Estimates, from a fitted model

For each compound: ML-estimated total thermal conductivity [W/(m K)]; ML-estimated Knoop hardness [gigapascals]; ML-estimated incompressibility [GPa]
Rh2W3O12 is 5.8, 7.4, 66
Ga0.99Si0.01Se (P63mc) is 12, 1.8, 33.3
ZrAgBiS4 is 0.75, 1.7, 57
AlAg6BrO4 is 0.79, 2.0, 77
Ga2Te2Pb2Se5 is 0.55, 1.3, 29.0
Nd2.4Y2.6Ge4 is 2.1, 4.0, 73
AsP2AuF12 is 1.1, 1.9, 10.9
CoP2.8Sb0.2 is 19, 13, 157
Sr0.38Cd0.62F2 is 2.0, 1.6, 75
Ba4Si2NiTeSe8 is 0.68, 2.5, 38.5
TmBr3 is 1.3, 0.67, 17.3
SnCdS2 (Pnma) is 1.1, 1.1, 42.1
Mg2Ge0.86Si0.14 is 4.0, 5.2, 54
FeAs2K6PO8 is 1.1, 2.3, 36.4
Nd2Rh7P4 is 10, 7.6, 175
Li0.0408Cu0.6392Ag0.3InTe2 is 1.5, 1.7, 39.7